# ML estimates for possibly hypothetical materials

We ran ML-r²SCAN on CaGaAu3O7 in Cmme and found that its electronic part of the relative permittivity at the r²SCAN level is 5.5.
We ran ML-r2SCAN+U and HSE06 on triclinic AcV$_3$O$_8$ in P-1 and found that its electronic contribution to the dielectric constant is 4.6.